{"formula": "LiGaGe", "sg": "F-43m", "case": "Ga on Li's site", "xc": "ML-r2SCAN with HSE06 band edges", "remark": "further charges may be stable", "(+1/0) defect level above the top of the valence band [eV]": 0.4}
{"formula": "F6 Hf1 N1 O1 Rb1", "sg": "P3m1, #156", "case": "F interstitial (F_i)", "xc": "ML-r2SCAN with HSE06 band edges", "remark": "further charges may be stable", "(+1/0) defect level above the top of the valence band [eV]": 1.4}
{"formula": "Al1 F3", "sg": "R-3c, #167", "case": "F-site S (SF)", "xc": "ML-r2SCAN with HSE06 band edges", "remark": "further charges may be stable", "(+1/0) defect level above the top of the valence band [eV]": 3.7}
{"formula": "Mg2 N3 Sb1", "sg": "C2/m, #12", "case": "N-site P (PN)", "xc": "ML-HSE06", "remark": "further charges may be stable", "(+1/0) defect level above the top of the valence band [eV]": 0.8}
{"formula": "MgMoO4·H2O", "sg": "P-1", "case": "Br on O's site", "xc": "ML-r2SCAN with HSE06 band edges", "remark": "further charges may be stable", "(+1/0) defect level above the top of the valence band [eV]": 3.9}
{"formula": "Ag1 In1 Mg2 Te4", "sg": "I-42m, #121", "case": "Mg-site Al (AlMg)", "xc": "ML-r2SCAN+rVV10 with HSE06 band edges", "remark": "further charges may be stable", "(+1/0) defect level above the top of the valence band [eV]": 2.0}
{"formula": "Si2ON2", "sg": "Cmc21", "case": "As on Si's site", "xc": "ML-r2SCAN with HSE06 band edges", "remark": "further charges may be stable", "(+1/0) defect level above the top of the valence band [eV]": 3.6}
{"formula": "Cu1 K1 Te2 Zn1", "sg": "P63mc, #186", "case": "Te-on-Cu antisite defect (TeCu)", "xc": "ML-r2SCAN+rVV10 with HSE06 band edges", "remark": "further charges may be stable", "(+1/0) defect level above the top of the valence band [eV]": 0.4}
{"formula": "CaAl2O4", "sg": "P21/c", "case": "La on Ca's site", "xc": "ML-r2SCAN with HSE06 band edges", "remark": "further charges may be stable", "(+1/0) defect level above the top of the valence band [eV]": 6.0}
{"formula": "kappa-Al2O3", "case": "Al-site Co (CoAl)", "xc": "ML-HSE06", "remark": "further charges may be stable", "(+1/0) defect level above the top of the valence band [eV]": 0.8}
{"formula": "Ba3 Bi2 Ga3 In1 S8 Se4", "sg": "P4/nbm, #125", "case": "Se vacancy (VSe)", "xc": "ML-DD-RSH-CAM", "remark": "further charges may be stable", "(+1/0) defect level above the top of the valence band [eV]": 1.6}
{"formula": "Lu2Mn3O7", "sg": "Pnnm", "case": "interstitial Lu", "xc": "ML-HSE06", "remark": "further charges may be stable", "(+1/0) defect level above the top of the valence band [eV]": 2.2}
{"formula": "fergusonite NdNbO4", "case": "Mg interstitial (Mg_i)", "xc": "ML-DD-RSH-CAM", "remark": "further charges may be stable; 4f levels left out", "(+1/0) defect level above the top of the valence band [eV]": 5.2}
{"formula": "B4 Ca1 F16 Zn1", "sg": "P2, #3", "case": "H interstitial (H_i)", "xc": "ML-HSE06", "remark": "further charges may be stable", "(+1/0) defect level above the top of the valence band [eV]": 6.3}
{"formula": "Rb2BeCdAs2", "sg": "P-42m", "case": "As vacancy", "xc": "ML-DD-RSH-CAM", "remark": "further charges may be stable", "(+1/0) defect level above the top of the valence band [eV]": 1.3}
{"formula": "Fe2 Mo1 P12", "sg": "Pbcn, #60", "case": "P-site S (SP)", "xc": "ML-DD-RSH-CAM", "remark": "further charges may be stable", "(+1/0) defect level above the top of the valence band [eV]": 0.5}
{"formula": "C1 Li2 N2", "sg": "I4/mmm, #139", "case": "Li-site Zn (ZnLi)", "xc": "ML-r2SCAN with HSE06 band edges", "remark": "further charges may be stable", "(+1/0) defect level above the top of the valence band [eV]": 3.6}
{"formula": "Cu1 Ga1 O3 S1 Sr2", "sg": "P4/nmm, #129", "case": "Sr-site Ba (BaSr)", "xc": "ML-HSE06", "remark": "further charges may be stable", "(+1/0) defect level above the top of the valence band [eV]": 0.0}
{"formula": "half-Heusler YNiSb", "case": "Sb-site Te (TeSb)", "xc": "ML-r2SCAN with HSE06 band edges", "remark": "further charges may be stable", "(+1/0) defect level above the top of the valence band [eV]": 0.4}
{"formula": "MgGeN2", "sg": "Pna21", "case": "Pd on Mg's site", "xc": "ML-r2SCAN with HSE06 band edges", "remark": "further charges may be stable", "(+1/0) defect level above the top of the valence band [eV]": 1.3}
{"formula": "O7 Si2 Y2", "sg": "P21/c, #14", "case": "Y-site Cu (CuY)", "xc": "ML-DD-RSH-CAM", "remark": "further charges may be stable", "(+1/0) defect level above the top of the valence band [eV]": 1.1}
{"formula": "SrGa2Sn2O8", "sg": "P21/c", "case": "Ga on Sn's site", "xc": "ML-HSE06", "remark": "further charges may be stable", "(+1/0) defect level above the top of the valence band [eV]": 0.8}
{"formula": "CuScO2", "sg": "P63/mmc", "case": "interstitial H", "xc": "ML-r2SCAN with HSE06 band edges", "remark": "further charges may be stable", "(+1/0) defect level above the top of the valence band [eV]": 1.4}
{"formula": "F2 O3 W1 Zn1", "sg": "Cmcm, #63", "case": "O-site I (IO)", "xc": "ML-r2SCAN with HSE06 band edges", "remark": "further charges may be stable", "(+1/0) defect level above the top of the valence band [eV]": 3.9}
{"formula": "Ga3 N3 O1 Zn1", "sg": "P1, #1", "case": "Li interstitial (Li_i)", "xc": "ML-r2SCAN with HSE06 band edges", "remark": "further charges may be stable", "(+1/0) defect level above the top of the valence band [eV]": 2.6}
{"formula": "Ca1 Mo1 O4", "sg": "I41/a, #88", "case": "Mo-site Re (ReMo)", "xc": "ML-r2SCAN with HSE06 band edges", "remark": "further charges may be stable", "(+1/0) defect level above the top of the valence band [eV]": 3.5}
{"formula": "Cu1 La1 Se2", "sg": "P21/c, #14", "case": "H interstitial (H_i)", "xc": "ML-r2SCAN with HSE06 band edges", "remark": "further charges may be stable", "(+1/0) defect level above the top of the valence band [eV]": 0.7}
{"formula": "K1 O8 Ta3", "sg": "Ibam, #72", "case": "K-on-Ta antisite defect (KTa)", "xc": "ML-HSE06", "remark": "further charges may be stable", "(+1/0) defect level above the top of the valence band [eV]": 1.2}
{"formula": "Nb2 O5", "sg": "C2/c, #15", "case": "H interstitial (H_i)", "xc": "ML-r2SCAN with HSE06 band edges", "remark": "further charges may be stable", "(+1/0) defect level above the top of the valence band [eV]": 3.7}
{"formula": "F1 O1 Y1", "sg": "R-3m, #166", "case": "F vacancy (VF)", "xc": "ML-DD-RSH-CAM", "remark": "further charges may be stable", "(+1/0) defect level above the top of the valence band [eV]": 6.5}
{"formula": "Ge1 O56 Si7 V16", "sg": "P2/m, #10", "case": "Ge-site Sb (Sb_Ge)", "xc": "ML-HSE06", "remark": "further charges may be stable", "(+1/0) defect level above the top of the valence band [eV]": 2.5}
{"formula": "O12 W3 Y2", "sg": "Pba2, #32", "case": "O interstitial (O_i)", "xc": "ML-HSE06", "remark": "further charges may be stable", "(+1/0) defect level above the top of the valence band [eV]": 1.2}